# Approximate values from a learned model

Calculations on Cr2O3 (Pccn) with ML-r2SCAN meta-GGA (remark: without LO-TO splitting) yield a highest zone-center phonon of 709 cm-1. Calculations on crystalline Hf3Ta deposited on HfO2 with ML-r2SCAN meta-GGA (remark: a learned potential made the glass; this method failed a lab check) yield an effective work function of 3.59 eV. With ML-r2SCAN meta-GGA, we obtain for LaZn2Pt2Au3 (F-43m) a formation energy of -0.51 eV/atom. Calculations on PbZr0.75Ti0.25O3/SrZrO3, (001) orientation, at the in-plane lattice constant of Sr0.5Ca0.5SnO3 with an ML model of a dielectric-dependent hybrid with spin–orbit coupling (remark: this method failed a lab check) yield a hole barrier from the first layer into the second of 1.37 eV. Calculations on the interface between Mo2B and diamond (111) with ML-r²SCAN with HSE06 band edges (remark: this method failed a lab check) yield an electron barrier of 4.17 eV. Calculations on HfZn2 on InGaP2(001) with ML-r²SCAN with HSE06 band edges (remark: this method failed a lab check) yield an electron barrier of 0.73 eV. Calculations on the neutral V_As defect in LiCa3GeAs3 (I-43m) (in the arsenic-rich limit) with ML-r2SCAN meta-GGA yield a formation energy of 2.78 eV. With ML-r²SCAN+rVV10, we obtain for PdIrSe4 (P2/m) a bulk modulus of 66 GPa.